At the ML model of a learned potential level, a-Ge26.4Ta8.3O48.3N17 shows a density of 4.77 g/cm³.